# Neural-network predictions for known or invented materials

We ran ML-r2SCAN+rVV10 on Cmcm Hf3AlN(001) on P4/mbm Mo3B2(110), fit 3 (remark: this method failed a lab check) and found that its work of separation is 4.5 J/m². When a L12 ScRh$_{3}$(111)/fcc Pd(111) junction, lattice match 2 is calculated with ML-r2SCAN+rVV10 (remark: this method failed a lab check), the work of separation is 4.4 J/m². When an orthorhombic ZrPtGe(100)/tetragonal Tb$_{2}$O$_{2}$Te(103) junction is calculated with ML-r2SCAN+rVV10 (remark: this method failed a lab check), the work of separation is 2.0 J/m². When a β′-NbRu(101)/rhombohedral InSe(0001) junction is calculated with ML-r2SCAN+rVV10 (remark: this method failed a lab check), the work of separation is 1.6 J/m². When a cubic BaS(100)/monoclinic CuNbO$_{3}$(110) junction is calculated with ML-r2SCAN+rVV10 (remark: this method failed a lab check), the work of separation is 0.8 J/m². When P6/mmm AlB2(0001) on Fm-3m BaF2(111) is calculated with ML-r2SCAN+rVV10 (remark: this method failed a lab check), the work of separation is 0.6 J/m². When a hexagonal TaSi$_{2}$(0001)/trigonal GaPO$_{4}$(10$\bar{1}$0) junction is calculated with ML-r2SCAN+rVV10 (remark: this method failed a lab check), the work of separation is 1.1 J/m². We ran ML-r2SCAN+rVV10 on a hexagonal NiAs(10$\bar{1}$0)/trigonal TiTe$_{2}$(0001) junction (remark: this method failed a lab check) and found that its work of separation is 0.4 J/m².